Machine-learning estimates, not calculations

{"compound": "A-lanthanum oxide", "system": "carbon on the oxygen site next to lithium in an interstitial position", "method": "ML-HSE06", "remark": "shallow levels aren't counted", "(0/-) CTL below the CBM [eV]": 1.94}